Surrogate-model predictions for known or invented materials:

GaGeSe (R-3m, #166), at 300 K by ML-r²SCAN+rVV10 => frequency ω at which the normalized cumulative κL reaches 90% 106 1/cm
AgInTeS (I212121, #24), at 300 K by ML-r2SCAN => frequency ω at which the normalized cumulative κL reaches 90% 85 1/cm